A fitted model's guesses for known or invented materials (not simulated directly)

We ran ML-r²SCAN on intermetallic CsRbZnSn (P2₁/m) and found that its hole effective mass m_h* is 1.48 m_0.

We ran an ML model of the study of a defect (r²SCAN+rVV10, against HSE06's band edges) on a Si dopant on an Al site in Ca₂AlGeP (P2₁/m) (remark: further charges may be stable) and found that its defect formation energy for a midgap Fermi level, minimized over the allowed atomic chemical potentials is 0.80 eV.

When the potassium sodium bromide K₅NaBr₆ (C2/m) is calculated with ML-HSE06, the predicted bandgap is 5.63 eV.

We ran ML-r²SCAN+rVV10 on the Li₃BSb₂ (111) surface (I4̄2d) and found that its surface energy per unit area is 0.54 J/m2.